These calculated values have been blurred a little, so none is exact

anatase titania, oxygen divacancy (v_O–v_O) by approximate HSE06 -> complex binding energy for (v_O–v_O)⁴⁺ formed from v_O²⁺ + v_O²⁺ (positive means attraction) -0.27 eV
carbon in Fd-3m, N-Ge pair (N_C–Ge_C) by approximate HSE06 -> complex binding energy for E_F = E_v + E_g/2 (positive means attraction) 1.12 eV
monoclinic zirconium oxide, vacancy-Ta pair (v_O–Ta_Zr) by approximate HSE06 -> complex binding energy for (Ta_Zr–v_O)⁰ formed from Ta_Zr⁰ + v_O⁰ (positive means attraction) 0.52 eV
zinc-blende gallium(III) phosphide, vacancy-O pair (v_P–O_P) by approximate HSE06 (remark: O_P–v_P(-2) can rearrange into a lower defect; O_P–v_P can rearrange into a lower defect; v_P can rearrange into a lower defect) -> complex binding energy for (O_P–v_P)²⁻ formed from O_P⁻ + v_P⁻ (positive means attraction) 0.7 eV